Surrogate-model predictions

compound	case	functional	remark	0/-2 level, VBM-referenced [eV]
α-quartz SiO2	scandium substituting for silicon next to an extra, interstitial sodium atom	ML-HSE06	shallow levels aren't counted	7.4